## TaSnBO$_{6}$ in Imma
ML-r2SCAN+rVV10 results
mean electron effective mass: 0.88 m_e

## Na$_{4}$CaTi$_{10}$SiBi$_{2}$O$_{28}$ in I222
ML-r2SCAN meta-GGA results
mean electron effective mass: 4.1 m_e

## Ni3TiSn2(PO4)6 in R3
ML-r2SCAN+U results
mean electron effective mass: 13.3 m_e

## AgBiAsF$_{6}$ in C2/c
ML-r2SCAN meta-GGA results
mean electron effective mass: 2.14 m_e

## Sr$_{3}$Lu$_{2}$O$_{6}$ in I4/mmm
ML-r2SCAN meta-GGA results
mean electron effective mass: 0.61 m_e

## Fr$_{2}$RbLuF$_{6}$ in Fm$\bar{3}$m
ML-r2SCAN meta-GGA results
mean electron effective mass: 0.43 m_e

## BaY$_{2}$Te$_{4}$ in Imm2
ML-r2SCAN+rVV10 results
mean electron effective mass: 0.41 m_e

## LuTiSbO$_{6}$ in Pna2$_{1}$
ML-r2SCAN meta-GGA results
mean electron effective mass: 2.53 m_e

## TlNiAlF$_{6}$ in P312
ML-r2SCAN+U results
mean electron effective mass: 9.5 m_e

## C18H15FO in Pc
ML-r2SCAN+rVV10 results
mean electron effective mass: 5.8 m_e

## La$_{10}$Co$_{10}$Te$_{4}$Se$_{6}$O$_{15}$ in I4$_{1}$/a
ML-r2SCAN meta-GGA results
mean electron effective mass: 4.3 m_e

## Yb(SiH3ON)2(HSiO2)3 in C2
ML-r2SCAN meta-GGA results
mean electron effective mass: 15.8 m_e

## Ca$_{3}$Tl$_{2}$Cu$_{3}$F$_{19}$ in Fdd2
ML-r2SCAN meta-GGA results
mean electron effective mass: 5.9 m_e

## Mg$_{5}$ZnCl$_{12}$ in C2/m
ML-r2SCAN+rVV10 results
mean electron effective mass: 0.68 m_e

## ZnAgF$_{4}$ in I4$_{1}$/a
ML-r2SCAN meta-GGA results
mean electron effective mass: 12.2 m_e

## K$_{8}$Si$_{3}$SnSe$_{6}$O$_{6}$ in C2/m
ML-r2SCAN+rVV10 results
mean electron effective mass: 0.50 m_e

## SrLiTbCoH9 in P-42m
ML-r2SCAN meta-GGA results
mean electron effective mass: 0.87 m_e

## δ1-LiZnPO$_{4}$
ML-r2SCAN meta-GGA results
mean electron effective mass: 0.53 m_e

## Ba2CrVO6 in Fm-3m
ML-r2SCAN meta-GGA results
mean electron effective mass: 1.27 m_e

## Li6GeI8 in Fm-3m
ML-r2SCAN meta-GGA results
mean electron effective mass: 0.53 m_e

## MgMn(CO$_{3}$)$_{2}$ in P3m1
ML-r2SCAN+U+rVV10 results
mean electron effective mass: 2.01 m_e

## Ba$_{2}$NdSbO$_{6}$ in R$\bar{3}$
ML-r2SCAN meta-GGA results
mean electron effective mass: 0.49 m_e

## Sr4Te2SeO in Pnma
ML-r2SCAN+rVV10 results
mean electron effective mass: 0.46 m_e

## BiZrTaO$_{6}$ in P$\bar{1}$
ML-r2SCAN meta-GGA results
mean electron effective mass: 1.30 m_e

## Cs$_{2}$KNp$_{3}$O$_{12}$ in R$\bar{3}$m
ML-r2SCAN meta-GGA results
mean electron effective mass: 16.7 m_e

## MgPAsO$_{6}$ in P$\bar{3}$1c
ML-r2SCAN meta-GGA results
mean electron effective mass: 0.55 m_e

## V$_{2}$O(PO$_{4}$)$_{2}$ in Pnma
ML-r2SCAN+U results
mean electron effective mass: 8.1 m_e

## CsVFe$_{2}$O$_{7}$ in P$\bar{1}$
ML-r2SCAN+U results
mean electron effective mass: 7.6 m_e

## PbRu(PO$_{4}$)$_{2}$ in C2/m
ML-r2SCAN meta-GGA results
mean electron effective mass: 6.7 m_e

## Tl$_{3}$Y$_{2}$PuTe$_{6}$ in C2/m
ML-r2SCAN+rVV10 results
mean electron effective mass: 10.5 m_e

## K$_{2}$Ti$_{6}$O$_{13}$ in P6$_{3}$mc
ML-r2SCAN meta-GGA results
mean electron effective mass: 6.0 m_e

## FrZnScF$_{6}$ in Imma
ML-r2SCAN meta-GGA results
mean electron effective mass: 1.29 m_e